Surrogate-model predictions

ZnS (F-43m), Ti interstitial in charge state +4, zinc-blende by estimated r2SCAN -> hopping barrier for long-range diffusion 1.85 eV
GeO2 (P42/mnm), Mn atom at an interstitial site with charge +3, rutile by ML-estimated r2SCAN -> activation energy for migration 0.86 eV
4H-SiC, +1 state of the Ru interstitial by ML-estimated r2SCAN -> kinetic barrier to long-range diffusion 2.19 eV
tetragonal ZrO2, interstitial Lu carrying total charge +3 by ML-estimated r2SCAN -> long-range migration barrier 1.97 eV